Neural-network predictions (not simulated directly):

Cs2Sc2S3 (R-3m, no. 166) | ML-rev-vdW-DF2 | predicted VBM–CBM gap: 0.00 eV
I-42m Cu2ZnSiTe4(110) on P3221 SiO2(10-10) | ML-r2SCAN+rVV10 (remark: this method failed a lab check) | work of separation per unit area: 1.25 J/m2
Sb2O5(10-10) surface (P6_3/mmc, no. 194) | ML-r2SCAN meta-GGA | ionization potential (IP): 7.78 eV
LaAlxLu1−xO3 (x = 0.5)/BaxSr1−xZrO3 (x = 0.5) heterostructure, pseudomorphic on Ba0.5Sr0.5Zr0.75Sn0.25O3(001) | an ML model of a dielectric-dependent hybrid+SOC (remark: this method failed a lab check) | valence band discontinuity ΔEv (positive if higher in LaAl0.5Lu0.5O3): 0.68 eV
Mg3NiIr2 (P-3m1) | ML-r2SCAN meta-GGA | bulk modulus B: 137 GPa
Ac4P3F3 (R-3m, no. 166) | ML-r2SCAN meta-GGA | rigidity modulus: 39.5 GPa
Sn4Se3Te(100) surface (F222, no. 22), from the bulk band edges | ML-HSE06 hybrid DFT | ionization potential (IP): 4.39 eV
Ba3TeS2(100) surface (Immm, no. 71) | ML-r2SCAN+rVV10 | ionization potential (IP): 4.38 eV
Ag3VF6(001) surface (P2_1/c, no. 14), from the bulk band edges | ML-r2SCAN+U | ionization potential (IP): 5.75 eV
Al2BiSn (I-42d, no. 122) | an ML model of an optimally tuned hybrid with spin-orbit coupling | predicted VBM–CBM gap: 0.46 eV
W5Co2(0001) surface (R-3m, no. 166) | ML-r2SCAN+rVV10 | WF: 4.51 eV
Sr3Ti2GeP2O14 (Pc, no. 7), interstitial Ge | ML-r2SCAN with HSE06 band edges (remark: further charges may be stable) | (+/0) CTL above the VBM: 4.02 eV
Cs2Sn3Te2Pb3S7 (P21212) | ML-r2SCAN meta-GGA | heat of formation: -0.73 eV atom⁻¹
La2PdAu7 (P-4m2, no. 115) | ML-r2SCAN meta-GGA | Drude plasma energy ħΩ_p: 3.90 eV
SrPd4O8 (R-3m, no. 166), temperature: 300 | ML-r2SCAN meta-GGA | isotopically pure average lattice thermal conductivity at room temperature (r2SCAN, BTE): 8.6 W/m-K
Au2NiO4 (I41/a) | ML-r2SCAN, without spin-orbit coupling, over all directions | electron effective mass m*: 2.76 mₑ
HfTaAl (Ima2) | ML-r2SCAN meta-GGA | Drude plasma energy ħΩ_p: 2.85 eV
BaZrO3(110) on top of PrOCl(001) | ML-r2SCAN+rVV10 (remark: this method failed a lab check) | work of separation per unit area: 0.85 J/m2
Ti8Bi2Ir (C2/m, no. 12), one bismuth and one titanium atom with their lattice sites swapped, charge: 0 | ML-r2SCAN meta-GGA | ΔE for site exchange of a nearby atom pair: 1.74 eV
I41/amd Sn(110) on I4mm BaSrTi2O6(110) [perovskite (100)] | ML-r2SCAN+rVV10 (remark: this method failed a lab check) | work of separation per unit area: 0.70 J/m2
ZrAgZn2 (Fm-3m), (100) surface | ML-r2SCAN meta-GGA | WF: 4.30 eV
Ho contact to AlGaN2(10-10) | ML-r2SCAN meta-GGA | interfacial energy per unit area (γ_int): -2.38 J/m2
Bi2O2S(021)/CaMoO4(112) junction | ML-r2SCAN+rVV10 with HSE06 band edges | valence band discontinuity ΔEv (positive if higher in Bi2O2S): 2.64 eV
Ta3Sn contact to Ge(110) | ML-r2SCAN with HSE06 band edges (remark: this method failed a lab check) | n-SBH: 0.54 eV